| Formula | Space group | System | Method | Surface energy γ [J m⁻²] |
|---|---|---|---|---|
| CuAlSiSe4 | I-4 | (110) surface plane | ML-r2SCAN+rVV10 | 0.71 |
| BaCd7N8 | P-6m2 | (0001) surface plane | ML-DFT-r2SCAN | 0.47 |
| YBi2Ga3O11 | Pn-3 | (111) surface plane | ML-DFT-r2SCAN | 1.13 |
| Ta2P3 | I4/mmm | (001) surface plane | ML-DFT-r2SCAN | 0.72 |